Neural-network predictions for real and hypothetical materials (not first-principles results)

[ML-r2SCAN with hybrid band edges] amorphous Zr0.7Sn0.3O2 on GaN (remark: a learned potential made the glass; this method failed a lab check): conduction band offset (Zr0.7Sn0.3O2 relative to GaN) = 0.49 eV
[ML-DFT-r2SCAN] lithium peroxide [#136], (O_Li + Li_O) defect complex, charge: 0: E_f (close antisite pair) = 3.49 eV
[an ML model of a dielectric-dependent hybrid with spin–orbit coupling] interface of Sr0.5Pb0.5Zr0.75Hf0.25O3 with K0.5Na0.5SbO3 on a (001) SrZrO3 substrate (remark: this method failed a lab check): VBM of Sr0.5Pb0.5Zr0.75Hf0.25O3 relative to K0.5Na0.5SbO3 = 1.08 eV
[ML-DFT-r2SCAN] CaTi gate on a-ZrO2 (remark: a learned potential made the glass): ideal work of separation with unrelaxed surfaces = 3.72 J m⁻²
[ML-DFT-r2SCAN] Ra4Mn3O10 [Cmce], (100) surface: ionisation energy = 3.91 eV
[ML-r2SCAN+rVV10] NiSi2(110)/monolayer MoSi2N4 contact: work of separation without relaxation = 0.34 J m⁻²
[ML-DFT-r2SCAN] ZrRh4Zn3 [P4/mmm]: E_f = -0.67 eV per atom
[ML-r2SCAN+rVV10 with HSE06 band edges] La6Ti3S14 [P2/m], Al on Ti's site, in the growth that favours it most (remark: further charges may be stable): defect formation energy at mid-gap = 0.58 eV